ML estimates (not first-principles results)

Crystal & Space group & Theory & Remark & Result \\
\hline
orthorhombic W$_{3}$Ta$_{13}$ & #38 & ML-DFT (r2SCAN) & - & phonon-limited resistivity at 300 K 14.0 μΩ cm \\
In$_{0.125}$Ga$_{0.875}$As$_{0.625}$Sb$_{0.375}$/In$_{0.75}$Ga$_{0.25}$As$_{0.8125}$P$_{0.1875}$ heterojunction, strained to GaSb (001) & - & ML-HSE06 + SOC & this method failed a lab check & electron barrier from the first layer into the second -0.20 eV \\